Properties predicted by machine learning for materials that may not exist.

Calculations on a TiInNi2(110) slab in P4/mmm with ML-r2SCAN yield a surface formation energy of 1.56 J/m².

With ML-r²SCAN+rVV10 with HSE06 band edges, we obtain for ZrAl3(001) (I4/mmm)/K2Se(111) (Fm-3m) (remark: this method failed a lab check) an n-SBH of 0.53 eV.